{"formula": "Sn2Te3", "sg": "Pnma, #62", "xc": "ML-vdW-DF3-opt2", "mass density [g/cm³]": 6.36}